Output of a DFT surrogate.

| compound | space group | case | method | surface energy [J/m²] |
|---|---|---|---|---|
| SrCu3Ru4O12 | Im-3 | (100) surface | ML-r2SCAN | 1.46 |
| Ga8Ag7NaSe8Te8(-111) slab | P1 | - | ML-r2SCAN | 0.32 |
| YMg14Nb | Amm2 | (211) surface | ML-r2SCAN | 0.85 |
| SnNa2TeO6(11-3) slab | P21/c | - | ML-r2SCAN | 1.42 |